Machine-learning estimates for known or invented materials (not calculations):

compound  functional  remark  Ec − EF at the interface [eV]
interface between Lu and ZnO(0001̄)  ML-r2SCAN with HSE06 band edges  this method failed a lab check  -0.08
NiSb on Si(111)  ML-r2SCAN with HSE06 band edges  this method failed a lab check  0.56